Throughout this document, values are a machine-learned model's estimates of what the named functional would produce, not calculations or measurements. Some random noise has been added.

According to surrogate r2SCAN, the separation energy per unit area (after relaxation, impurity kept on the side that minimizes the energy) for Co-terminated FeSi-structured CoSi(111) covered first with C at a coverage of 1/2 ML and then with Mo(110) (remark: not checked against measurements) equals about 2.8 J/m².
Our surrogate r2SCAN estimate of the work of separation (relaxed, with the impurity staying on whichever surface gives the lower energy) for an interface holding B at 2.5 atoms per nm² between TiAl(101) and Hf-terminated orthorhombic perovskite-structured SrHfO$_3$(010) (remark: not checked against measurements) is 1.2 J/m².
Surrogate r2SCAN puts the work of separation after relaxation for X1 oxyorthosilicate-structured La$_2$SiO$_5$(100) covered first with 0.39 ML of S and then with Cu(111) (remark: not checked against measurements) at 0.4 J/m².
Property: work of separation (relaxed, with the impurity staying on whichever surface gives the lower energy); system: an overlayer of Ta(110) on HfO$_2$($\bar{1}$11) (baddeleyite type) with N at an areal density of 5.7 nm^-2 at the buried interface (remark: this method failed a lab check: a work of adhesion's change between two substrates); surrogate r²SCAN+rVV10 value: 1.5 J/m².
The impurity-modified work of separation obtained with surrogate r²SCAN+rVV10 for rock salt-structured HfC(001) coated with Fe(110), with Si impurities at 5.3e14 cm⁻² at the boundary (remark: this method has passed no lab check, and failed one on pairs that react) is 2.7 J/m².
Q: What is the surrogate r2SCAN relaxed separation work (lower of the values for leaving the impurity on the film or on the substrate) for Os(0001) on ZrO2-terminated cubic perovskite-structured BaZrO$_3$(001) with Cl at an areal density of 12.3 nm^-2 where the two meet (remark: not checked against measurements)? A: 0.1 J/m².
If you need the work of separation after relaxation for Ta-terminated 211 MAX-structured Ta$_2$AlC(0001) coated with TiN(001), with 7.2 atoms/nm² of N at the boundary (remark: not checked against measurements), surrogate r2SCAN gives 1.0 J/m².
With the surrogate r2SCAN functional, the work of separation (relaxed separated slabs minus the joined interface, per unit area, with the impurity on its preferred side) for an interface holding 11.7 H atoms per square nanometre between Bi(0001) and fluorite-structured CoSi$_2$(110) (remark: not checked against measurements) works out to about 0.2 J/m².
In surrogate r²SCAN+rVV10, the separation energy per unit area (after relaxation, impurity kept on the side that minimizes the energy) associated with a film of Sn(100) on FeB-structured HfSi(210) with 12.2 atoms/nm² of C at the interface (remark: this method has passed no lab check, and failed one on pairs that react) is 0.7 J/m².
Turning to NiAl(110) on γ-LiAlO2-structured LiAlO$_2$(100) with 9.4e14 atoms/cm² of S trapped beneath the film (remark: this method failed a lab check: a work of adhesion's change between two substrates), the surrogate r²SCAN+rVV10 work of separation (relaxed separated slabs minus the joined interface, per unit area, with the impurity on its preferred side) amounts to about 0.45 J/m².
As for the V(110)/lithium niobate-structured LiTaO$_3$(10$\bar{1}$0) boundary decorated with 4.3 atoms/nm² of C (remark: not checked against measurements), the relaxed adhesion energy (work per area to split the interface, minimized over which surface keeps the impurity) with surrogate r2SCAN comes out at 1.81 J/m².
Our surrogate r²SCAN+rVV10 estimate of the interfacial work of separation (both surfaces relaxed, impurity retained by the one that binds it more strongly) for the Ir(001)/B-type pentoxide-structured Ta$_2$O$_5$(110) interface with 4.1 atoms/nm² of F (remark: this method failed a lab check: a work of adhesion's change between two substrates) is 1.38 J/m².
